# Output of a DFT surrogate for real and hypothetical materials (not simulated directly)

We ran ML-r2SCAN on amorphous Mg48Hf26Si26 oxide (remark: a learned potential made the glass) and found that its dielectric constant κ (static) is 10.8.
When glassy (In2O3)0.342(MgO)0.336(WO3)0.322 is calculated with ML-r2SCAN (remark: a learned potential made the glass), the dielectric constant κ (static) is 15.1.
We ran ML-r2SCAN on glassy (ZnO)0.611(In2O3)0.217(WO3)0.115(P2O5)0.057 (remark: a learned potential made the glass) and found that its dielectric constant κ (static) is 14.2.
We ran ML-r2SCAN on glassy (TiO2)0.64(BaO)0.36 (remark: a learned potential made the glass) and found that its dielectric constant κ (static) is 18.6.
When glassy (Ta2O5)0.626(ZrO2)0.228(HfO2)0.146 is calculated with ML-r2SCAN (remark: a learned potential made the glass), the dielectric constant κ (static) is 19.3.
When amorphous Bi51Se49 oxide is calculated with ML-r2SCAN (remark: a learned potential made the glass), the dielectric constant κ (static) is 19.4.
We ran ML-r2SCAN on glassy (SiO2)0.746(La2O3)0.102(MgO)0.124(K2O)0.028 (remark: a learned potential made the glass) and found that its dielectric constant κ (static) is 8.0.
We ran ML-r2SCAN on amorphous Zn50Ga26Sn24 oxide (remark: a learned potential made the glass) and found that its dielectric constant κ (static) is 13.5.